tetragonal FISr (#129) by ML-r2SCAN+rVV10 => hole mass (in the ab plane) 1.14 m_e
monoclinic Bi<sub>5</sub>Ca<sub>6</sub>Sb (#12) by ML-r2SCAN+rVV10 => transverse sound speed 1.80 km/s
triclinic Ag<sub>2</sub>F<sub>6</sub>NiPd (#2) by ML-r2SCAN+U => distance to the next valence band of its spin 0.070 eV
film of Fm-3m Mg<sub>2</sub>Si(110) on R-3m BaSiF<sub>6</sub>(11-20) by ML-r2SCAN+rVV10 => shortest distance across 2.13 Å
monoclinic AgAu<sub>2</sub>Rh<sub>6</sub> (#12) by ML-r2SCAN meta-GGA => cohesive energy with spin-orbit coupling 4.50 eV/atom
trigonal Ag<sub>2</sub>Al<sub>4</sub>CrMg<sub>10</sub>Zr<sub>6</sub> (#143) by ML-r2SCAN meta-GGA => universal anisotropy index 0.41
LaScO3 (R-3) by ML-DD-r2SCANH with spin-orbit coupling => excess of the least direct gap over the band gap by DD-r2SCANH 0.081 eV
monoclinic LiScTe<sub>2</sub> (#4) by ML-HSE06 hybrid DFT => birefringence 0.210
orthorhombic CuGa<sub>2</sub>RuTi<sub>2</sub>Y<sub>3</sub> (#38) by ML-r2SCAN meta-GGA => resistivity times mean free path along best axis 15.3 ×10⁻¹⁶ Ω m²
triclinic ordered BiSb<sub>0.5</sub>As<sub>0.5</sub> (#2) by ML-r2SCAN+rVV10 and r2SCAN => elastic constant (C33) 54 GPa
rhombohedral Ba<sub>4</sub>CoO<sub>6</sub> (#167) by ML-r2SCAN+U => transverse sound speed 2.52 km/s
monoclinic (C<sub>12</sub>H<sub>10</sub>O<sub>4</sub>N<sub>2</sub>)Cl<sub>2</sub> (#5) by ML-r2SCAN+rVV10 shifted to the HSE06 gap => birefringence at long wavelengths 0.35
Mg2As2O7 (P-1), As vacancy, in the growth that favours it most by ML-r2SCAN with HSE06 band edges (remark: further charges may be stable) => formation energy with Fermi level at valence band top (charge 0) 6.31 eV
monoclinic Ag<sub>5</sub>F<sub>12</sub>Pd<sub>2</sub> (#12) by ML-r2SCAN+U shifted to the HSE06 gap => predicted onset above band gap 0.062 eV
monoclinic Gd<sub>2</sub>Hg<sub>2</sub>MgPd<sub>8</sub>Sn<sub>2</sub> (#12) by ML-r2SCAN meta-GGA => Young's modulus 80 GPa
Dy2Zr2O7 (Fd-3m), at 300 K by ML-r2SCAN meta-GGA => frequency below which heat is carried (90%) 307 cm-1